## titanium monosilicide (210) covered by diyttrium carbide (0001)
ML-r²SCAN+rVV10 results
remark: this method failed a lab check
ideal work of separation: 2.48 J m-2

## barium magnesium niobate (01-11) covered by cubic germanium telluride (100), coincidence cell 3
ML-r²SCAN+rVV10 results
remark: this method failed a lab check
ideal work of separation: 0.75 J m-2

## barium nickelate (11-20) covered by calcium peroxide (001)
ML-r²SCAN+rVV10 results
remark: this method failed a lab check
ideal work of separation: 0.73 J m-2

## Pm-3m ScPd3(100) on Im-3m Nb(110)
ML-r²SCAN+rVV10 results
remark: this method failed a lab check
ideal work of separation: 4.40 J m-2

## AlInAs2(112) [zincblende (110)] covered by t-ZrO2(001), coincidence cell 4
ML-r²SCAN+rVV10 results
remark: this method failed a lab check
ideal work of separation: 0.93 J m-2

## arsenic pentoxide (100) covered by rhombohedral lanthanum aluminate (10-14)
ML-r²SCAN+rVV10 results
remark: this method failed a lab check
ideal work of separation: 1.71 J m-2

## barium zirconate (100) covered by hexagonal molybdenum ditelluride (0001), coincidence cell 3
ML-r²SCAN+rVV10 results
remark: this method failed a lab check
ideal work of separation: 0.45 J m-2

## 4H silicon carbide (10-10) covered by vanadium aluminum carbide (0001)
ML-r²SCAN+rVV10 results
remark: this method failed a lab check
ideal work of separation: 4.53 J m-2

## indium nitride (0001)A covered by cubic zirconia(111)
ML-r²SCAN+rVV10 results
remark: this method failed a lab check
ideal work of separation: 1.70 J m-2

## TbHg(110) covered by platinum silicide (011)
ML-r²SCAN+rVV10 results
remark: this method failed a lab check
ideal work of separation: 2.71 J m-2

## thulium oxyiodide (001) covered by niobium dioxide (121)
ML-r²SCAN+rVV10 results
remark: this method failed a lab check
ideal work of separation: 0.24 J m-2

## rhodium(111) covered by aluminum(100)
ML-r²SCAN+rVV10 results
remark: this method failed a lab check
ideal work of separation: 5.10 J m-2

## Fm-3m Au(110) on Pnma GeS(100)
ML-r²SCAN+rVV10 results
remark: this method failed a lab check
ideal work of separation: 1.00 J m-2

## calcium fluoride (110) covered by PdGa(111)
ML-r²SCAN+rVV10 results
remark: this method failed a lab check
ideal work of separation: 0.69 J m-2

## I4/mcm SrS2(001) on F-43m CdSe(100), fit 3
ML-r²SCAN+rVV10 results
remark: this method failed a lab check
ideal work of separation: 1.46 J m-2

## gallium arsenide (110) covered by SrMg(100)
ML-r²SCAN+rVV10 results
remark: this method failed a lab check
ideal work of separation: 1.56 J m-2

## Ba2BiAsO6(10-14) (R-3) covered by copper(110)
ML-r²SCAN+rVV10 results
remark: this method failed a lab check
ideal work of separation: 1.35 J m-2

## zinc silicon nitride (100) covered by holmium arsenide (100), coincidence cell 2
ML-r²SCAN+rVV10 results
remark: this method failed a lab check
ideal work of separation: 1.32 J m-2

## tungsten disulfide (0001) covered by Ba3Nb2O8(01-12)
ML-r²SCAN+rVV10 results
remark: this method failed a lab check
ideal work of separation: 0.33 J m-2

## Sr3Sn2O7(100) covered by RbDyS2(10-14)
ML-r²SCAN+rVV10 results
remark: this method failed a lab check
ideal work of separation: 1.01 J m-2

## titanium nitride (100) covered by nickel monoboride (010), coincidence cell 2
ML-r²SCAN+rVV10 results
remark: this method failed a lab check
ideal work of separation: 1.76 J m-2

## tin dioxide (110) covered by orthorhombic perovskite barium titanate (100), coincidence cell 2
ML-r²SCAN+rVV10 results
remark: this method failed a lab check
ideal work of separation: 1.49 J m-2

## Zr2N2S(0001) covered by strontium titanate (100)
ML-r²SCAN+rVV10 results
remark: this method failed a lab check
ideal work of separation: 1.55 J m-2

## lead fluoride (111) covered by silver chloride (100)
ML-r²SCAN+rVV10 results
remark: this method failed a lab check
ideal work of separation: 0.52 J m-2